Machine-learning estimates for materials that may not exist (not first-principles results).

PtSe2 [C2/c] by ML-r²SCAN -> Tr(κL)/3 of the isotopically pure material at room temperature (BTE, r2SCAN functional) 19.7 W/m-K
monolayer GaTe in contact with VN(100) by ML-r2SCAN+rVV10 -> ideal work of separation (unrelaxed) 0.40 J m⁻²
Li2TlGaF4 [P2/m] by ML-r2SCAN+rVV10 -> electron band mass 0.52 m_e
Sr7CaV4Fe4O24 [P21/c] by ML-r2SCAN+U -> effective mass of holes 2.53 m_e
FrYO2 [I-42d] by ML-r²SCAN -> electron band mass 0.40 m_e
Ba12La18Al3Cu3Sb2Pt2 [Pm] by ML-HSE06 -> estimated band gap 0.00 eV
C22H20Br2N4O6Se2 [P-1] by ML-r2SCAN+rVV10 -> effective mass of holes 6.8 m_e
Si0.58Sc0.3Sr0.12O1.73 glass by ML-r²SCAN (remark: a learned potential made the glass) -> estimated band gap Eg including band-tail states 4.39 eV
La3S3Cl2 [P21/c] by ML-HSE06 -> estimated band gap 0.24 eV
Zr2GeO6 [I41/a], (110) surface by an ML model of the study of adsorption in HSE06 (starting from r2SCAN's structures) -> hydrogen adsorption energy calculated with the HSE06 hybrid functional 0.18 eV
Sc8Ag4Ga3Sn [Pm-3m] by ML-PBEsol -> estimated band gap 0.00 eV
amorphous As23Sb18Se59 by ML-r2SCAN with HSE06's shift (remark: a learned potential made the glass; this method failed a lab check) -> estimated Tauc bandgap Eg 1.45 eV
a-Zn0.56Y0.21Ge0.2In0.03Ox by ML-r2SCAN+rVV10 (remark: a learned potential made the glass) -> per-atom formation energy -2.15 eV per atom
La3Tc4Si2 [C2/m] by ML-r²SCAN -> formation enthalpy -0.43 eV per atom
Rb2CdSnH2Cl4 [Pm] by ML-r2SCAN+rVV10 -> electron band mass 0.75 m_e
AlxGa1−xAs (x = 0.3125)/InxAl1−xP (x = 0.25) heterojunction grown on InP(001) by ML-HSE06+SOC (remark: this method failed a lab check) -> conduction band lineup (In0.25Al0.75P measured from Al0.3125Ga0.6875As) -0.04 eV